Q: What does ML-r2SCAN+U+rVV10 give for Ti6VO12 (#2)?
A: The total magnetic moment per atom is 0.13 Bohr magnetons per atom.

Task: estimate the ML-r²SCAN result for RbRhS2 (#166).
Answer: conduction-band polaron binding energy 18 meV